formula & symmetry & method & offset of the lowest direct gap above the band gap computed with DD-r²SCANH [eV] \\
\hline
LaAgO$_2$ & R$\bar{3}$m & ML-DD-r²SCANH with spin-orbit coupling & 0.208 \\
ZnNi$_2$Cl$_6$ & Pnnm & ML-DD-r²SCANH with spin-orbit coupling & 0.036 \\
Pd$_5$Tl$_5$Ti$_2$U$_3$Se$_{15}$ & Cmcm & ML-DD-r²SCANH with spin-orbit coupling & 0.062 \\
HfRaN$_2$ & P4/nmm & ML-DD-r²SCANH with spin-orbit coupling & 0.009 \\
K₂ZnCl₄ (KZC) & Fd3̄m & ML-DD-r²SCANH with spin-orbit coupling & 0.003 \\
TiAcOF$_5$ & I4mm & ML-DD-r²SCANH with spin-orbit coupling & 0.025 \\
Ti$_2$ScLiO$_6$ & P2$_1$/m & ML-DD-r²SCANH & 0.047 \\
FrBa8Na3Al4Te12 & P4/n & ML-DD-r²SCANH with spin-orbit coupling & 0.042 \\
SnCaAsP & I2$_1$2$_1$2$_1$ & ML-DD-r²SCANH with spin-orbit coupling & 0.021 \\
B$_2$Te$_3$ & Cmc2$_1$ & ML-DD-r²SCANH with spin-orbit coupling & 0.253 \\
MoPtMgO$_6$ & P312 & ML-DD-r²SCANH with spin-orbit coupling & 0.084 \\
In$_2$Zn$_2$Be$_2$As$_3$Cl$_5$ & C2 & ML-DD-r²SCANH with spin-orbit coupling & 0.011 \\